Estimated by a model fitted to DFT

zircon-type ZrSiO4, Fe in an interstitial position next to a substitutional As impurity at the Zr site (Fe_i–As_Zr); ML-predicted HSE06; association energy (Fermi energy at mid-gap, energy cost of separating the pair): 0.86 eV
sapphire (alumina), substitutional F impurity at the O site next to a substitutional Ba impurity at the Al site (F_O–Ba_Al); ML-HSE06; association energy (Fermi energy at the valence band edge, energy cost of separating the pair): 0.19 eV
low quartz (silica), substitutional Sc impurity at the Si site next to a substitutional Al impurity at the Si site (Sc_Si–Al_Si); estimated HSE06; association energy (neutral pair from neutral constituents, energy cost of separating the pair): 0.74 eV
monoclinic zirconia (space group P21/c, monoclinic), substitutional Nb impurity at the Zr site next to a substitutional C impurity at the Zr site (Nb_Zr–C_Zr); surrogate HSE06; association energy ((C_Zr-Nb_Zr)^2- from C_Zr^2- + Nb_Zr^0, energy cost of separating the pair): 0.4 eV
β-gallium oxide (space group C2/m, monoclinic), Mn in an interstitial position next to a substitutional N impurity at the O site (Mn_i–N_O); ML-predicted HSE06; association energy ((N_O-Mn_i)^0 from N_O^1- + Mn_i^1+, energy cost of separating the pair): 0.89 eV
wurtzite AlN (space group P63mc), Li on Al's site next to Sn on Al's site; estimated HSE06; association energy ((Li_Al-Sn_Al)^0 from Li_Al^1- + Sn_Al^1+, energy cost of separating the pair): 0.74 eV
4H-silicon carbide, N in an interstitial position next to a substitutional As impurity at the C site (N_i–As_C); ML-estimated HSE06; association energy ((As_C-N_i)^0 from As_C^1+ + N_i^1-, energy cost of separating the pair): 0.38 eV
diamond cubic silicon (space group Fd-3m, cubic), C in an interstitial position next to a monovacancy (C_i–V_Si); ML-predicted HSE06; association energy ((V_Si-C_i)^1+ from V_Si^0 + C_i^1+, energy cost of separating the pair): 3.17 eV